Predictions of a model fitted to DFT for possibly hypothetical materials (not simulated directly):

At the ML-DFT-r2SCAN level, the (310) surface plane of Al4 O12 Sc2 Sr3 (P1, no. 1) shows an ionization potential (IP) of 5.4 eV.